Throughout this document, values are a machine-learned model's estimates of what the named functional would produce, not calculations or measurements. Some random noise has been added.

We consider a film of Ni(001) on tetragonal zirconia-type ZrO2(101) with Mg at 0.80 monolayer coverage at the interface (remark: not checked against measurements), for which the surrogate r2SCAN meta-GGA relaxed film-substrate work of separation is 1.0 J m⁻².
Going by surrogate r²SCAN+rVV10, the relaxed adhesion energy (work per area to split the interface, minimized over which surface keeps the impurity) for W2C(111) coated with RuAl(110), with 6.8 atoms of O per square nanometre at the boundary (remark: this method has passed no lab check, and failed one on pairs that react) should be 2.7 J m⁻².
Note that the surrogate HSE06 hybrid DFT association energy (neutral pair from neutral constituents, isolated defects minus complex) for a nearest-neighbor La$_\text{W}$–Cl$_\text{Se}$ pair in 2H-tungsten(IV) selenide is 1.9 eV.
The table lists the surrogate r2SCAN meta-GGA dopant segregation energy for Hf2Au on Si(110) with Al at an interstitial site at the interface (remark: an idealized interface) as -2.5 eV.
In the case of the W(110)/Ti5Si3(10-10) stack with 9.2e14 S atoms per square centimetre between the layers (remark: not checked against measurements), the film-substrate work of separation (including relaxation, with the impurity remaining on the surface where it is more stable) from surrogate r2SCAN meta-GGA is 1.0 J m⁻².
Our surrogate r²SCAN+rVV10 estimate of the relaxed work of separation (cost per unit area of detaching the film, with the impurity on the more favourable face) for an overlayer of Tl(0001) on CoSi(001) with B impurities at 2.1e14 cm⁻² at the buried interface (remark: this method has passed no lab check, and failed one on pairs that react) is 1.41 J m⁻².
We report the surrogate r2SCAN meta-GGA interfacial segregation energy for Be at a site normally held by Si at the interface that SiGe(110) forms with ZrGe2 (C49) (remark: an idealized interface) as -0.79 eV.
The surrogate HSE06 hybrid DFT functional places the binding energy of the complex (neutral pair from neutral constituents, energy released on pairing) for a Ge vacancy defect complexed with Si-site La in zinc blende SiGe (F-43m, chemically ordered alloy) at about 3.1 eV.
At the surrogate HSE06 hybrid DFT level, the complex binding energy for neutral defects (positive if bound) for Al on La's site next to interstitial Zr in hexagonal La2O3 (P-3m1) is 2.0 eV.
For a vacancy with one P on neighbouring lattice sites in diamond-cubic Ge (Fd-3m) with one vanadium atom in an interstitial position attached, the interstitial detachment energy (cost of moving the added interstitial far from the cluster, all species neutral) at the surrogate HSE06 hybrid DFT level of theory is 3.7 eV.
This section concerns an interface holding B at a dose of 4.5e14 cm^-2 between Re(0001) and YVO4(100) (remark: not checked against measurements), whose interfacial work of separation in surrogate r2SCAN meta-GGA is 0.94 J m⁻².
Going by surrogate HSE06 hybrid DFT, the association energy (neutral pair from neutral constituents, positive = bound) for S on O's site next to Sn on Ga's site in β-Ga2O3 (C2/m) should be about -0.53 eV.
